# Learned estimates of DFT results for real and hypothetical materials

Calculations on an YIr/ZnTe(110) Schottky contact with ML-r2SCAN yield an interfacial energy of -0.3 J/m². Calculations on a NiZn/β-Ga<sub>2</sub>O<sub>3</sub>(001) Schottky contact with ML-r2SCAN yield an interfacial energy of 1.3 J/m².